Estimated by a model fitted to DFT

Calculations on B at a site normally held by Ti directly beside In at a site normally held by Sr in tetragonal SrTiO3 with ML-estimated HSE06 (remark: shallow levels aren't counted) yield a +1/0 ionization level above the VBM of 0.59 eV.

Calculations on a N_O substitution next to tellurium at an oxygen site in θ-Al2O3 with ML-predicted HSE06 (remark: shallow levels aren't counted) yield a +5/+3 thermodynamic level (from VBM) of 0.02 eV.

With surrogate HSE06, we obtain for the F_O-Ni_i pair in sinoite (Si2N2O) (remark: shallow levels aren't counted) a ε(+2/+1) referenced to the valence band edge of 0.99 eV.

With ML-estimated HSE06, we obtain for the Li_In-W_In pair in InGaZnO4 (P2/m) (an ordered alloy) (remark: shallow levels aren't counted) an energy of the +1/0 transition above the valence band top of 2.75 eV.

Calculations on Li on Hf's site next to Si on Hf's site in HfO2 (Pca21) with surrogate HSE06 (remark: shallow levels aren't counted) yield a (-1/-3) level measured from the valence band maximum of 1.88 eV.

Calculations on W substituting for Hf immediately neighbouring a vacant O site in Hf0.5Zr0.5O2 in hafnia's polar orthorhombic form, with Hf and Zr in alternate (001) planes with ML-HSE06 (remark: shallow levels aren't counted) yield a E(+2/+1) − E_VBM of 3.49 eV.

With estimated HSE06, we obtain for Ge at a site normally held by Si directly beside one Ni atom in an interstitial position in zinc-blende SiC (remark: shallow levels aren't counted) a position of the +1/0 level above the VBM of 0.92 eV.

With surrogate HSE06, we obtain for a Fe_Ga substitution next to iron in place of one gallium atom in β-Ga2O3 (C2/m) (remark: shallow levels aren't counted) a ε(+1/0) referenced to the valence band edge of 0.67 eV.

With ML-estimated HSE06, we obtain for Ga in place of one Al atom next to a C atom at an interstitial site in wurtzite AlN (remark: shallow levels aren't counted) a thermodynamic charge transition level (-1/-2) from the valence band of 3.89 eV.

With ML-estimated HSE06, we obtain for a nearest-neighbor pair of a Ni interstitial and substitutional P on the Hf sublattice in zircon-type HfSiO4 (remark: shallow levels aren't counted) a thermodynamic -3/-4 level above the valence band of 6.99 eV.

With estimated HSE06, we obtain for As on Zn's site next to Ti on Zn's site in sphalerite ZnTe (remark: shallow levels aren't counted) a location of ε(+2/+1) above the valence band edge of 0.5 eV.

Calculations on Si on Ga's site next to interstitial Be in alpha-GaN with ML-HSE06 (remark: shallow levels aren't counted) yield an energy of the +3/+1 transition above the valence band top of 2.81 eV.

With ML-estimated HSE06, we obtain for the nearest-neighbour configuration of Na at an interstitial site and an interstitial F atom in α-quartz SiO2 (remark: shallow levels aren't counted) a ε(+1/0) − E_V of 0.89 eV.

Calculations on the F interstitial immediately neighbouring substitutional Ba on the Zr site in monoclinic ZrO2 with ML-predicted HSE06 (remark: shallow levels aren't counted) yield a E(0/-1) − E_VBM of 0.97 eV.

Calculations on the V_C-Cl_i pair in diamond with ML-predicted HSE06 (remark: shallow levels aren't counted) yield a thermodynamic -1/-2 level above the valence band of 5.29 eV.

With estimated HSE06, we obtain for the As_Zr-Fe_i pair in ZrSiO4 (I41/amd) (remark: shallow levels aren't counted) a ε(+4/+3) above the valence band maximum of 0.75 eV.